{"compound": "K2TiF6", "space_group": "P63mc", "method": "ML-r2SCAN", "static dielectric constant κ": 7.3}
{"compound": "SrCo7Si3", "space_group": "Pm", "method": "ML-r2SCAN, quasi-harmonic to first order", "mean linear thermal expansion coefficient at 300 K from r2SCAN [ppm/K]": 11.4}